These calculated values have been blurred a little, so none is exact

| Crystal | Symmetry | System | Functional | Remark | Result |
|---|---|---|---|---|---|
| ZnTe | - | Ar(i)(0), zinc-blende | approximate r2SCAN | - | diffusion barrier (in all three dimensions) 0.6 eV |
| Hf0.5Zr0.5O2 in hafnia's polar orthorhombic form, with Hf and Zr in alternate (001) planes | - | Pd interstitial with charge 0 | approximate r2SCAN | - | migration barrier (along [1 0 0]) 1.07 eV |
| LaAlO3 | - | Cl on interstitial sites in the -1 charge state, rhombohedral | approximate r2SCAN | The lowest form's or the saddle's largest moves, in the smaller cell and then in HSE06, add up to over 0.8 Å, so HSE06's value is less sure | migration barrier (in all three dimensions) 1.41 eV |
| ZnSe | F-43m | lanthanum migration by the interstitial mechanism, zinc-blende, charge +3 | approximate r2SCAN | - | migration energy (in all three dimensions) 0.49 eV |
| Nb | - | Ta_Nb-V_Nb pair, bcc | approximate r2SCAN | - | long-range migration barrier (in all three dimensions) 0.57 eV |
| HfSiO4 | I41/amd | +1 state of Cl substituting O and migrating via a O vacancy, zircon-type | approximate HSE06 | At the highest saddle the closed shell isn't the lowest electronic state | activation energy for migration (in all three dimensions) 4.62 eV |
| ZrO2 | P21/c | interstitial B with charge +3, monoclinic | approximate HSE06 | - | activation energy for migration (along [0 0 1]) 0.81 eV |
| zinc-blende GaAs | - | Co_i(+1), unpaired electrons: 2 | approximate HSE06 | The search reached its limit of time before it had tried every likely hop, so a lower path is likelier than usual | rate-limiting migration barrier (in all three dimensions) 0.01 eV |
| zinc-blende GaSb | - | W on interstitial sites, q = 0 | approximate r2SCAN | At the highest saddle the closed shell isn't the lowest electronic state; If the spin changes on the way, to 2 unpaired electrons, the barrier in r2SCAN in the smaller cell could be as low as 1.24 eV; In r2SCAN, in the smaller cell, this record's own spin lies at only 1.50 eV at the highest saddle of the path with 2 unpaired electrons; If the spin changes on the way, to 4 unpaired electrons, the barrier in HSE06 could be as low as 1.10 eV | long-range migration barrier (in all three dimensions) 2.03 eV |
| quartz-type GeO2 | - | mobile interstitial Ru in the +1 charge state, unpaired electrons: 3 | approximate r2SCAN | - | kinetic barrier to long-range diffusion (along [0 0 1]) 0.18 eV |
| ZnS | F-43m | Cl_S–V_S complex, q = +3, zinc-blende | approximate r2SCAN | The guest and the vacancy have formal charges of one sign, so they may repel, and be kept together only by the definition | rate-limiting migration barrier (in all three dimensions) 1.38 eV |
| Sc2O3 | Ia-3 | helium migration by the interstitial mechanism, bixbyite, charge 0 | approximate r2SCAN | - | activation energy for migration (in all three dimensions) 0.98 eV |
| bulk hexagonal BN | - | mobile interstitial Al in charge state +3 | approximate r2SCAN | - | energy barrier for diffusion (excluding formation) (within the (0 0 1) plane) 0.75 eV |
| Cu2O | Pn-3m | Na_int [+1], cuprite | approximate HSE06 | - | migration energy (in all three dimensions) 0.09 eV |
| Au | Fm-3m | Cu_Au bound to a nearest-neighbour Au vacancy, fcc | approximate r2SCAN | - | energy barrier for diffusion (excluding formation) (in all three dimensions) 0.14 eV |
| TiO2 | - | Sb(i) carrying total charge +5, anatase | approximate HSE06 | In r2SCAN a form with the displaced host atom further from the guest, or the host further rearranged, lies up to 0.4 eV below the lowest compact form | migration barrier (in all three dimensions) 1.89 eV |